Surrogate-model predictions

Formula; Functional; Remark; Work of separation [J m-2]
I-42d CuBSe2(110) on C2/c LiTa3O8(110); ML-predicted r²SCAN+rVV10; -; 0.48
cubic Cu (110)/hexagonal BN (0001) stack; ML-predicted r²SCAN+rVV10; this method failed a lab check: work of separation; 0.47
NiSi (210)–Cu (001) interface; ML-predicted r²SCAN+rVV10; this method has passed no lab check, and failed one on pairs that react; 3.04
Pm-3m TmAu(110) on Fm-3m Ca(110); ML-predicted r²SCAN+rVV10; -; 1.56